Hf2 Mo1 O7 (space group R3) by ML-r²SCAN+U -> estimated energy band gap 2.86 eV
Al2 Cs1 Ni1 Si1 (space group P4/nmm) by ML-r²SCAN+rVV10 -> estimated energy band gap 0.00 eV
Cs2 Hf1 Li2 Po4 (space group C222) by ML-r²SCAN+rVV10 -> estimated energy band gap 1.93 eV
Ti2Ga2S (space group P-3m1) by ML-r²SCAN+rVV10 -> estimated energy band gap 0.00 eV